Estimates for ideal, clean interfaces

| crystal | theory | remark | work of separation [J/m²] |
|---|---|---|---|
| film of cubic Fe(110) on trigonal TiS2(0001) | ML-predicted r²SCAN+rVV10 | this method failed a lab check: work of separation | 2.03 |
| Ga(010) bonded to Zr-terminated SrZrO3(101) | ML-predicted r²SCAN+rVV10 | this method failed a lab check: a work of adhesion's change between two substrates | 0.81 |
| film of foordite SnNb2O6(100) on tetragonal KAgO(101) | ML-predicted r²SCAN+rVV10 | - | 0.87 |
| Cmcm CaAg(001) on I41md NbP(101) | ML-predicted r²SCAN+rVV10 | - | 2.3 |
| Pnma SrCaGe(001) on C2/c SnNb2O6(100) | ML-predicted r²SCAN+rVV10 | - | 1.47 |
| film of tetragonal PdS(001) on cubic Ge(100) | ML-predicted r²SCAN+rVV10 | - | 1.47 |
| film of cubic ScSb(100) on orthorhombic PdP2O6(010) | ML-predicted r²SCAN+rVV10 | this method failed a lab check: work of separation | 1.11 |
| film of orthorhombic CaTi2O4(001) on rock-salt KI(100) | ML-predicted r²SCAN+rVV10 | this method failed a lab check: work of separation | 0.47 |
| film of bcc W(110) on trigonal AgScSe2(0001) | ML-predicted r²SCAN+rVV10 | this method failed a lab check: work of separation | 1.5 |
| film of hexagonal CuS(0001) on cubic HfRu(110) | ML-predicted r²SCAN+rVV10 | - | 3.57 |
| Pmn21 TaIrTe4(001) on C2/m NbAs2(001) | ML-predicted r²SCAN+rVV10 | - | 1.16 |
| C2/m CuNbO3(110) on I4/mmm Bi2O2Te(101) | ML-predicted r²SCAN+rVV10 | - | 0.6 |
| film of cubic Ni3Ge(100) on anti-ThCr2Si2-type Gd2BiO2(101) | ML-predicted r²SCAN+rVV10 | - | 2.21 |
| Pm-3m FeCo(110) on Fm-3m Pt(100) | ML-predicted r²SCAN+rVV10 | - | 4.9 |
| Pm-3m FeRh(100) on R-3m CuInO2(11-20) | ML-predicted r²SCAN+rVV10 | this method failed a lab check: work of separation | 2.45 |
| film of CsCl-type PrCd(110) on cubic YZn(100) | ML-predicted r²SCAN+rVV10 | - | 2.12 |
| Tl(0001) on SrHfO3(001) (orthorhombic perovskite structure) | ML-predicted r²SCAN+rVV10 | this method failed a lab check: a work of adhesion's change between two substrates | 0.62 |
| film of rhombohedral KYS2(0001) on orthorhombic RuSb2(101) | ML-predicted r²SCAN+rVV10 | - | 0.33 |
| film of cubic ScAl3(111) on hexagonal BaAg5(0001) | ML-predicted r²SCAN+rVV10 | - | 2.27 |
| film of cubic LaCd(100) on cubic GaAs(110) | ML-predicted r²SCAN+rVV10 | this method failed a lab check: work of separation | 2.07 |
| film of cubic CoCr2O4(100) on rhombohedral LiRhO2(10-14) | ML-predicted r²SCAN+rVV10 | - | 1.68 |
| film of rhombohedral Y2C(10-14) on cubic YbHg(111) | ML-predicted r²SCAN+rVV10 | - | 1.73 |
| film of bcc W(110) on tetragonal Mo3B2(110) | ML-predicted r²SCAN+rVV10 | - | 6.82 |
| Cmcm Zr3AlN(001) on Fd-3m Ge(100) | ML-predicted r²SCAN+rVV10 | this method failed a lab check: work of separation | 2.31 |